Estimated by a model fitted to DFT

RuAl(110) on LaAlO3(11−20) (rhombohedral perovskite structure)
functional: estimated r2SCAN+rVV10
remark: this method failed a lab check: a work of adhesion's change between two substrates
W_sep: 1.69 J/m²

P6/mmm NbAu2(10-10) on P63/mmc Cd(10-10)
functional: estimated r2SCAN+rVV10
W_sep: 2.97 J/m²

ZrB₁₂(111) grown on Ti₃AlC₂(0001)
functional: estimated r2SCAN+rVV10
W_sep: 8.11 J/m²

DyH₂(111) grown on Ru₄Si₃(001)
functional: estimated r2SCAN+rVV10
W_sep: 2.76 J/m²

Rh(111)/OsO₂(110) interface
functional: estimated r2SCAN+rVV10
remark: this method has passed no lab check, and failed one on pairs that react
W_sep: 2.33 J/m²

TlBiTe₂(0001) grown on BaO₂H₂(001)
functional: estimated r2SCAN+rVV10
W_sep: 0.46 J/m²

I4/mcm Ta2B(001) on P-43m Cu3TaSe4(100)
functional: estimated r2SCAN+rVV10
remark: this method failed a lab check: work of separation
W_sep: 1.57 J/m²

LiPb(11-20) grown on NdTe(100)
functional: estimated r2SCAN+rVV10
W_sep: 0.71 J/m²

TaSb₂(10-1) grown on ZnV₂O₆(001)
functional: estimated r2SCAN+rVV10
remark: this method failed a lab check: work of separation
W_sep: 0.56 J/m²

PtCoO₂(11-20) grown on Ba₂HfS₄(001)
functional: estimated r2SCAN+rVV10
remark: this method failed a lab check: work of separation
W_sep: 1.32 J/m²

Fm-3m SrCl2(110) on R-3m KTbS2(10-14)
functional: estimated r2SCAN+rVV10
W_sep: 0.47 J/m²

Nd₂O₃(01-11) grown on YOF(01-12)
functional: estimated r2SCAN+rVV10
W_sep: 1.51 J/m²